Y₃Pb₄ (Cmcm) was studied in ML-r2SCAN+rVV10, where its cohesive energy equals 4.16 eV/atom. Within ML-r2SCAN, Sr₂Al₄BiSb₃Se₁₄ (Cmc2₁) is found to have a cohesive energy of 3.62 eV/atom.